Rough figures, taken from calculations and perturbed at random.

Within approximate r2SCAN (VASP, relaxed, spin orbit: False), the electron injection barrier shift for sample 11 of the contact of amorphous Ti₀.₅₀Si₀.₅₀ on silicon with Si replaced by In at plane 3, site 2 (4 Si neighbours) comes to about 0.18 eV.
With approximate r2SCAN (VASP, relaxed), the electron injection barrier shift for substitutional In on Ge site 7 (7 Ti and 1 Ge neighbors) in the film of the amorphous Ti₀.₅₀Ge₀.₅₀/Ge contact (sample 1) is about 0.13 eV.
Note that the approximate HSE06 (VASP, unrelaxed, k points: 2) electron injection barrier shift for arsenic replacing silicon at site 2 (surrounded by 2 Mo and 3 Si) in atomic plane 1 of sample 1 of an amorphous Mo₀.₃₃Si₀.₆₇ contact on silicon is -0.13 eV.
For Sb substituting for Ge in plane 3 of the Si₀.₅Ge₀.₅/amorphous Ni₀.₅₀(Si,Ge)0.50 interface (site 4, coordinated by 4 Si, sample 2), we find the approximate r2SCAN (VASP, unrelaxed, k points: 4, spin orbit: False) electron injection barrier shift to be about -0.8 eV.
Density functional theory with approximate r2SCAN (VASP, relaxed) puts the electron injection barrier shift for gallium replacing silicon at site 3 (surrounded by 2 Ti and 4 Si) in atomic plane 2 of sample 14 of an amorphous Ti₀.₅₀Si₀.₅₀ contact on silicon at 0.04 eV.
With approximate r2SCAN (VASP, relaxed), the electron injection barrier shift for the B-doped a-Ti₀.₃₃(Si,Ge)0.67/Si₀.₅Ge₀.₅ contact (sample 4, dopant on Ge site 4 in plane 2, next to 1 Ti, 3 Ge and 1 Si) is about 0.16 eV.
Result for antimony replacing silicon at site 2 (surrounded by 3 Ti and 4 Si) in atomic plane 1 of sample 2 of an amorphous Ti₀.₆₂Si₀.₃₈ contact on silicon, approximate r2SCAN (VASP, relaxed) level, electron injection barrier shift: about -0.03 eV.
For the electron injection barrier shift for Al substituting for Si in plane 2 (site 1, 4 Si neighbors) at the a-Ti₀.₅₀Si₀.₅₀/Si interface, wide sample 6, the approximate r2SCAN (VASP, relaxed) value is 0.10 eV.
